Surrogate-model predictions for materials that may not exist (not calculations)

AlMgAsSe (Pna21) was studied in ML-HSE06, where its heat of formation equals -0.96 eV/atom. Within ML-r²SCAN, amorphous Ba28Se65S7 (remark: a learned potential made the glass) is found to have a static dielectric constant of 14.8.